These calculated values have been blurred a little, so none is exact

formula & symmetry & system & functional & remark & result \\
\hline
SiGe, ordered as zinc blende (the real alloy is random) & - & vacant silicon site next to a H_i interstitial & approximate HSE06 & - & energy of the 0/-1 transition below the conduction band bottom 0.81 eV \\
monoclinic HfO2 & - & complex of C on the O sublattice and the H_i defect at nearest-neighbour separation & approximate HSE06 & C_O–H_i(+7) may not be converged; the host may rearrange around C_O(+6); C_O(+6) may not be converged & complex binding energy, C_O(+6) + H_i(+1) → C_O–H_i(+7) -2.17 eV \\
zinc-blende CdTe & F-43m & P-on-Te substitution and Cl substituting for Te on neighbouring sites & approximate HSE06 & - & binding energy (positive if they attract) (between neutral defects) 2.12 eV \\
alpha-Al2O3 & R-3c & nearest-neighbour pair of the F-on-O substitution and substitutional F on the O site & approximate HSE06 & - & 0/-2 level relative to the VBM 7.98 eV \\
diamond & - & oxygen replacing a carbon atom paired with a phosphorus atom occupying a carbon site & approximate HSE06 & - & binding energy (Fermi level at mid-gap) 1.27 eV \\
zinc-blende InP & - & tin on the indium site paired with a missing indium atom & approximate HSE06 & Sn_In–v_In(0) can rearrange into a lower defect; Sn_In–v_In can rearrange into a lower defect; v_In(0) can rearrange into a lower defect; the host may rearrange around v_In(0); v_In can rearrange into a lower defect & binding energy with pair and constituents neutral 1.39 eV \\
Si-I & - & nearest-neighbor pair of a missing Si atom and As at a Si site & approximate HSE06 & - & location of ε(+1/0) above the valence band edge 0.12 eV \\
4H-SiC & P63mc & Mg_Si-Ti_Si complex & approximate HSE06 & - & binding energy (positive if they attract) (Mg_Si(-2) + Ti_Si(0) → Mg_Si–Ti_Si(-2)) 0.38 eV \\
MgO & Fm-3m & vacancy-assisted F on O sites (with V_O) in charge state +1, rock-salt & approximate r2SCAN & At the highest saddle the closed shell isn't the lowest electronic state & migration barrier (in all three dimensions) 4.36 eV \\
zinc-blende BN & - & O at a N site beside C in place of one B atom & approximate HSE06 & - & neutral binding energy 3.47 eV \\
beta-Ga2O3 & C2/m & Ge_Ga-Ge_Ga pair & approximate HSE06 & - & complex binding energy with E_F at the conduction band's bottom -0.38 eV \\
monoclinic ZrO2 & P21/c & Ga in place of one Zr atom next to Ta replacing a Zr atom & approximate HSE06 & - & charge-conserving binding energy for Ga_Zr(-1) + Ta_Zr(+1) → Ga_Zr–Ta_Zr(0) 0.44 eV \\